Properties predicted by machine learning for real and hypothetical materials.

At the ML-r2SCAN+U level, SrTi7V20SiAs3O44 (space group C2) shows a formation enthalpy of -2.6 eV/atom.